Estimates for ideal, clean interfaces

surrogate r2SCAN+rVV10 gives Fd-3m LiGa (110) with a P-62m Pt2Ge (10-11) overlayer a work of separation of 2.64 J/m². surrogate r2SCAN+rVV10 gives P-6m2 NbN (10-10) with a Fm-3m Ag (111) overlayer a work of separation of 1.43 J/m². surrogate r2SCAN+rVV10 predicts that P21/m ZrTe3 (001) with a Pm-3m YMg (100) overlayer has a work of separation of 2.22 J/m². surrogate r2SCAN+rVV10 gives P6222 NbGe2 (10-10) with a Pm-3m LiTl (110) overlayer a work of separation of 1.72 J/m². surrogate r2SCAN+rVV10 predicts that P6322 BaAl2O4 (0001) with a R-3c NaNO3 (0001) overlayer has a work of separation of 0.63 J/m². surrogate r2SCAN+rVV10 predicts that Im-3m Ta (110) with a Pm-3m HoTl (110) overlayer has a work of separation of 3.11 J/m². surrogate r2SCAN+rVV10 predicts that the Os (0001)/W-terminated W2B (001) (CuAl2 type) interface (remark: this method has passed no lab check, and failed one on pairs that react) has a work of separation of 6.33 J/m². surrogate r2SCAN+rVV10 predicts that I4/mmm Ca2ZnN2 (001) with a R32 Ni3S2 (10-11) overlayer (remark: this method failed a lab check: work of separation) has a work of separation of 0.99 J/m².